Surrogate-model predictions

According to ML-estimated HSE06 hybrid DFT, W on Hf's site next to a vacancy of O in HfO2 (Pca21) has a pairing energy (W_{Hf}^0 + V_{O}^2+ → (W_{Hf}-V_{O})^2+, > 0 is attractive) of 0.45 eV.